# Approximate values from a learned model for materials that may not exist (not simulated directly)

[ML-r²SCAN+rVV10] Fm-3m NaBr(110) on I-42m Cu2ZnGeSe4(001) (remark: this method failed a lab check): work of separation = 0.38 J/m²
[ML-r²SCAN+rVV10] P4/nmm HfSiS(001) on P-42m AgIn5Se8(001) (remark: this method failed a lab check): work of separation = 0.33 J/m²
[ML-r²SCAN+rVV10] SrPd5(0001) (P6/mmm) on a Ca3SiO(001) (Pnma) substrate (remark: this method failed a lab check): work of separation = 2.81 J/m²
[ML-r²SCAN+rVV10] copper tantalum telluride (110) (P-43m) on a barium iodide (001) (Pnma) substrate (remark: this method failed a lab check): work of separation = 0.50 J/m²
[ML-r²SCAN+rVV10] bismuth tantalate (110) (Pnna) on a dicobalt silicide (001) (Pnma) substrate (remark: this method failed a lab check): work of separation = 1.69 J/m²
[ML-r²SCAN+rVV10] Fm-3m KF(100) on Fm-3m Cu(100) (remark: this method failed a lab check): work of separation = 0.50 J/m²
[ML-r²SCAN+rVV10] germanium selenide (100) (Pnma) on a germanium(111) (Fd-3m) substrate (remark: this method failed a lab check): work of separation = 0.89 J/m²
[ML-r²SCAN+rVV10] potassium peroxide (110) (Cmce) on a cobalt monogermanide (100) (C2/m) substrate (remark: this method failed a lab check): work of separation = 1.11 J/m²
[ML-r²SCAN+rVV10] P4/mbm Nb3Si2(100) on Cmc21 Y3GaO6(110) (remark: this method failed a lab check): work of separation = 1.86 J/m²
[ML-r²SCAN+rVV10] Cu3Al(021) (Pmmn) on a neodymium aluminate (001) (Pnma) substrate (remark: this method failed a lab check): work of separation = 1.37 J/m²
[ML-r²SCAN+rVV10] ruthenium aluminide (111) (Pm-3m) on a sodium(111) (Im-3m) substrate (remark: this method failed a lab check): work of separation = 1.82 J/m²
[ML-r²SCAN+rVV10] P63/mmc InGaO3(11-20) on Pbca ZnAs(100) (remark: this method failed a lab check): work of separation = 1.07 J/m²